Estimates, from a fitted model

For each compound: ML-estimated bulk modulus [GPa]; ML-estimated Debye θ [K]
orthorhombic K$_{2}$RbB$_{6}$BrO$_{10}$ (Pnma) = 49.9, 432
EuPd$_{3}$B$_{0.3104}$Si$_{0.0096}$ = 129, 224
Mo$_{2}$As = 209, 373
Y$_{0.08}$Zr$_{0.92}$O$_{1.971}$ = 184, 549
Sc$_{2.32}$Hf$_{0.1}$F$_{1.68}$ = 92, 449
La$_{4.5}$Gd$_{0.5}$S$_{7}$ = 80, 281
Ge$_{2}$Rh$_{2}$Yb = 138, 273
Cu$_{2}$HoTaO$_{6}$ = 127, 388
KLi$_{3}$(TiO$_{3}$)$_{2}$ = 74, 531
Na4ZrO4 = 60, 441
FeSeO$_{4}$ = 55, 369
Sb4H4BrNO6 = 29.1, 224
Ba$_{2}$NiSi$_{2}$O$_{7}$ = 96, 426
La$_{2}$B$_{2}$Pd$_{5}$O$_{15}$ = 142, 378
Nd$_{4}$Hf$_{3}$Si$_{4}$ = 86, 281
Co0.18Au0.82 = 165, 183